| formula | symmetry | functional | ω_p [eV] |
|---|---|---|---|
| Sc6Ti3Ga6Ir2Pt | Cm | ML-r2SCAN meta-GGA | 1.79 |